# Values estimated by a neural network for possibly hypothetical materials (not calculations)

CsLi2TaSi4O12 (No. 5)
functional: ML-DFT-r2SCAN
electronic permittivity by r2SCAN: 2.72

Sc2Al2Sb2O9 (No. 2)
functional: ML-DFT-r2SCAN
electronic permittivity by r2SCAN: 4.10

ordered La3GaSe4.5S1.5 (No. 146), Ga-on-S antisite
functional: ML-r2SCAN with HSE06 band edges
remark: further charges may be stable
transition level above valence band (0/-1): 1.69 eV

Pt4HfTi (C2/m), (111) surface
functional: ML-DFT-r2SCAN
adsorption energy of OH by r2SCAN: -1.34 eV

Si0.91Ta0.09O1.513N0.355 glass
functional: ML-DFT-r2SCAN
remark: a learned potential made the glass
formation energy: -2.47 eV/atom

Zn2BeGa4Te9 (No. 5), (11-1) slab
functional: ML-r2SCAN+rVV10
surface energy: 0.50 J/m²

Sb(0001) coating on VSi2(11−21) (C40 structure)
functional: ML-r2SCAN+rVV10
remark: this method failed a lab check
work of separation: 1.03 J/m²

Ga14Si7As21S58 glass
functional: an ML model of a learned potential
density: 2.90 g/cm³

SiGe (68.75% Ge)/SiGe (87.5% Ge) interface on a (001) Si0.625Ge0.375 substrate
functional: ML-HSE06 with spin–orbit coupling
remark: this method failed a lab check
hole barrier from the first layer into the second: -0.20 eV

Au3Zr/a-SiO2 stack
functional: ML-DFT-r2SCAN
remark: a learned potential made the glass; this method failed a lab check
effective work function: 4.29 eV

Zn(0001) coating on Li2CO3(001) (zabuyelite structure)
functional: ML-r2SCAN+rVV10 with HSE06 band edges
electron barrier: 3.57 eV

Ta4W5Mo4 (No. 12)
functional: ML-DFT-r2SCAN
predicted band gap: 0.00 eV

monolayer GaSe on Ti3C2Cl2
functional: ML-r2SCAN+rVV10
unrelaxed work of separation: 0.23 J/m²

RbGaGeAs4 (Pnma)
functional: ML-r2SCAN+rVV10
hole mass: 0.62 m_e

Ba2Mg(OH)6 (P21/c)
functional: ML-r2SCANh
static permittivity: 13.3

(Ga,Sn)Ox-inserted amorphous SiO2/HfO2 at a cation dose of 3.6×10¹⁴ cm⁻² (50% Ga, 50% Sn)
functional: ML-DFT-r2SCAN
remark: a learned potential made the glass; this method failed a lab check; the HfO2 is largely crystalline
threshold shift: 0.045 V

amorphous Ge82Al18 oxide
functional: ML-DFT-r2SCAN
remark: a learned potential made the glass
static dielectric constant: 6.16

AlSiAs (No. 31)
functional: ML-DFT-r2SCAN
hole mass: 0.44 m_e

ordered Ba1.5Sr1.5BiN (No. 194)
functional: ML-r2SCAN+rVV10
shear modulus: 28.6 GPa

Zr12Sc5P3C9 (No. 128)
functional: ML-DFT-r2SCAN
shear modulus: 111 GPa

amorphous S86La14 oxynitride with 30% N
functional: ML-DFT-r2SCAN
remark: a learned potential made the glass
formation energy: -1.79 eV/atom

AgRh2F12 (No. 2)
functional: ML-r2SCAN+rVV10
shear modulus: 10.3 GPa

Nb2Mo3O14 (No. 44)
functional: ML-r2SCAN+rVV10
hole mass: 3.12 m_e

Mg6GeO8 (No. 130)
functional: ML-r2SCAN+rVV10
mean electron mass: 0.40 electron masses

CoSn2 on GaN(000-1)
functional: ML-DFT-r2SCAN
interface energy: 1.27 J/m²

Dy3Sc2Ga3O12 (No. 142), (100) slab
functional: ML-DFT-r2SCAN
remark: 4f levels left out
ionization potential: 5.75 eV

Rb2ZnSnSe4 (No. 70)
functional: ML-DFT-r2SCAN
hole mass: 1.50 m_e

body-centered cubic Ta, Ge as a dilute alloying solute
functional: ML-DFT-r2SCAN
heat of solution from its element: -0.56 eV

SrCaScRuO6 (P21), (001) surface
functional: ML-DFT-r2SCAN
ionization potential: 4.02 eV

Sc2NdO3 (Immm), (001) surface
functional: ML-DFT-r2SCAN
work function: 2.79 eV

LaYO3/LaScO3 on LaYO3(001)
functional: an ML model of a dielectric-dependent hybrid with spin–orbit coupling
remark: this method failed a lab check
hole barrier from the first layer into the second: -0.13 eV

Sn3Ge2Sb3Se4 (No. 157)
functional: ML-r2SCAN+rVV10
bulk modulus: 33.1 GPa